eulytite (Bi4Si3O12), single Bi ↔ Si site swap, charge: 0 by ML-r2SCAN meta-GGA -> site-exchange energy for two neighboring atoms 3.11 eV